About these data: all values are estimated by a machine-learned model of the named method and are neither calculated nor measured. Some random noise has been added.

Turning to interstitial Ag next to interstitial Fe in zinc-blende SiGe (F-43m, an ordered alloy), the surrogate hybrid DFT (HSE06) E_bind for neutral pair from neutral constituents (energy cost of separating the pair) amounts to 0.4 eV.
Modelling Pt(001) on paratellurite-type TeO2(101) with 4.6e14 atoms/cm² of F trapped beneath the film (remark: this method failed a lab check: a work of adhesion's change between two substrates) with surrogate r2SCAN+rVV10, one finds that the relaxed work of separation (impurity left on the energetically preferred surface) is 0.6 J m⁻².
In surrogate hybrid DFT (HSE06), the total complex binding energy (summed formation energies of the neutral constituents minus that of the neutral cluster) associated with a vacancy decorated with two C and two N on adjacent substitutional sites in α-Ge is about 4.3 eV.
Estimated binding energy (positive if they attract) (between neutral defects) for F on Ge's site next to interstitial O in zinc-blende SiGe (F-43m, an ordered alloy) (surrogate hybrid DFT (HSE06)): 2.7 eV.
For Cu(111) on β-YF3-type YF3(010) with 13.6 atoms of B per square nanometre where the two meet (remark: this method failed a lab check: a work of adhesion's change between two substrates), the work of adhesion (energy per area to part the interface into relaxed surfaces, leaving the impurity where the energy is lower) expected from surrogate r2SCAN+rVV10 is 0.3 J m⁻².
Note on a film of Ta(110) on δ-MoN-type MoN(10-10) with an amount of Mn equivalent to 0.89 ML at the interface (remark: this method has passed no lab check, and failed one on pairs that react): relaxed separation work (lower of the values for leaving the impurity on the film or on the substrate) with surrogate r2SCAN+rVV10 is 4.1 J m⁻².
This section concerns a Cr atom occupying a Si lattice site neighboring the Pd interstitial in zinc blende SiGe (alloy in an ordered configuration), whose binding energy (positive if they attract) (between neutral defects) in surrogate hybrid DFT (HSE06) is 1.5 eV.
The impurity-modified work of separation for Au(111) in contact with Co2Si-type Ni2Si(210) across an interface containing 3.2e14 atoms/cm² of F (remark: this method has passed no lab check, and failed one on pairs that react), according to surrogate r2SCAN+rVV10, is 1.8 J m⁻².
